Approximate values from a learned model for known or invented materials (not calculations):

- CsTaF6 [R-3m]: ML-r²SCAN+U density-of-states mass md* for holes 19.3 m_e
- Sc2PdGa [Fm-3m]: ML-r2SCAN (remark: probably metallic, and in good metals electrons carry most of the heat) lower limit of lattice thermal conductivity 0.784 W/(m·K)
- Sr2Hf2UP4O19 [P1]: ML-HSE06 predicted lowest direct bandgap including spin-orbit interaction 3.86 eV
- ScTiCu4ZnGa [P4/mmm]: ML-r2SCAN C66 18.1 GPa
- Na5Ni4AlTi2O12 [C2]: ML-r2SCAN maximum atomic magnetic moment μ_max 1.62 μ_B
- NbCo6Ge6 [P6/mmm]: ML-r2SCAN real relative permittivity (n² − k²) at 633 nm 5.1
- Pd2TiIn [Fm-3m], neutral Ti vacancy, Ti-rich: ML-r2SCAN ΔEf without atomic relaxation 1.97 eV
- V4AuGe2 [Pbam]: ML-r2SCAN rms band velocity at the Fermi level 2.18 ×10⁵ m/s